Calculated results with some random noise added

baddeleyite (ZrO2), Ti_Zr substitution
functional: approximate HSE06
remark: the host may rearrange around Ti_Zr(+2)
transition level below conduction band (+2/+1): 5.08 eV

α-Al2O3 in R-3c, complex of a Ga atom occupying an Al site and Zn on the Al site
functional: approximate HSE06
charge transition level (+1/0) below the conduction band minimum: 7.22 eV

4H-SiC in P63mc, S_C-F_i complex
functional: approximate HSE06
binding energy (positive if they attract) (Fermi level at the conduction band's bottom): 1.11 eV

m-HfO2, Lu occupying one Hf site next to a single Y atom replacing Hf
functional: approximate HSE06
remark: the host may rearrange around Lu_Hf–Y_Hf(+2); the host may rearrange around Lu_Hf–Y_Hf(+1)
ε(+2/+1) − E_V: 0.39 eV

cubic BN, V_B-V_N pair
functional: approximate HSE06
transition level below conduction band (-1/-2): 2.98 eV

β-Ga2O3 in C2/m, C on the O sublattice adjacent to Ca on the Ga sublattice
functional: approximate HSE06
remark: the host may rearrange around C_O–Ca_Ga(+1)
position of the +1/0 level above the VBM: 2.55 eV

Hf0.5Zr0.5O2 in hafnia's polar orthorhombic form, with Hf and Zr in alternate (001) planes, single La atom replacing Hf in the first coordination shell of Al substituting for Hf
functional: approximate HSE06
remark: the host may rearrange around Al_Hf–La_Hf(+2); the host may rearrange around Al_Hf(+1); the host may rearrange around La_Hf(+2)
Fermi-level-dependent binding energy at the host's own trapped hole's level: 1.07 eV

silicon, In occupying one Si site adjacent to Al on the Si sublattice
functional: approximate HSE06
pair binding energy (Al_Si(-1) + In_Si(0) + h⁺ → Al_Si–In_Si(0)): 1.3 eV

wurtzite AlN in P63mc, Be on Al's site next to C on N's site
functional: approximate HSE06
remark: Be_Al–C_N(+4) may not be converged
ε(+4/0) referenced to the valence band edge: 1.19 eV